Compound  Symmetry  Theory  Maximum Drude plasma frequency [eV]
NbNiZn  Pnma  ML-r²SCAN  5.17